Surrogate-model predictions

At the surrogate HSE level, Ge on Si's site next to Pt on Si's site in diamond cubic Si (Fd-3m) (remark: shallow levels aren't counted) shows a transition level above valence band (+1/0) of 0.34 eV.

According to surrogate HSE, Ni<sub>i</sub>–Li<sub>Al</sub> in α-alumina (remark: shallow levels aren't counted) has a transition level above valence band (+1/0) of 1.71 eV.

At the estimated HSE level, S<sub>O</sub>–N<sub>O</sub> in HZO (HfZrO<sub>4</sub>) (No. 7) (ordered alloy) (remark: shallow levels aren't counted) shows a transition level above valence band (+3/+1) of 2.01 eV.

According to ML-estimated HSE, Be on Hf's site next to Ca on Hf's site in HfO2 (Pca21) (remark: shallow levels aren't counted) has a transition level above valence band (-2/-4) of 2.14 eV.

At the surrogate HSE level, Na on Ga's site next to Te on N's site in wurtzite GaN (P63mc) (remark: shallow levels aren't counted) shows a transition level above valence band (+2/+1) of 0.76 eV.

According to ML-predicted HSE, Cl on C's site next to S on C's site in 3C-SiC (F-43m) (remark: shallow levels aren't counted) has a transition level above valence band (+3/+2) of 1.82 eV.

According to surrogate HSE, N on C's site next to interstitial vanadium (V, which isn't a vacancy) in C (Fd-3m) (remark: shallow levels aren't counted) has a transition level above valence band (+1/0) of 2.96 eV.